Surrogate-model predictions

Calculations on Ti on interstitial sites in the +3 charge state in HfO2 [Pca21] (polar orthorhombic) with ML-predicted r2SCAN yield a migration barrier of 2.61 eV.